TaZr₄N₄ (space group R3m, #160), V(N)⁰ defect by ML-r2SCAN -> change of the net moment by a vacancy 0.000 μB
C₄H₈GeO₈ (space group P2₁/c, #14), V(O)⁰ defect by ML-r2SCAN -> change of the net moment by a vacancy 0.003 μB
NbS(AsS4) (space group P4/n), neutral S vacancy by ML-r2SCAN -> change of the net moment by a vacancy -0.004 μB
MnGeO₃ (space group Cc, #9), V(Ge)⁰ defect by ML-r2SCAN+rVV10 -> change of the net moment by a vacancy 0.372 μB